Estimates, from a fitted model

# ML-estimated direct band gap [eV]; ML-estimated rigidity modulus [gigapascals]; ML-estimated thermal conductivity [W/(m K)]; ML-estimated Debye characteristic temperature [K]
K2Ta4O11 4.48, 67, 2.71, 379
Cs2AgBiBr5.5I0.5 2.50, 8.8, 0.308, 134
GeC 4.28, 164, 536, 741
NbBiSr2O6 3.34, 51, 1.23, 356
GeP2S6 2.99, 8.8, 2.84, 204